Surrogate-model predictions

SiC, S_C–V_C complex, q = 0, 4H; estimated HSE06; migration barrier: 3.96 eV
monoclinic HfO2 in P21/c, one As atom in place of a host O atom as a nearest neighbour of a single N interstitial; ML-estimated HSE06 (remark: shallow levels aren't counted); location of ε(0/-2) above the valence band edge: 3.32 eV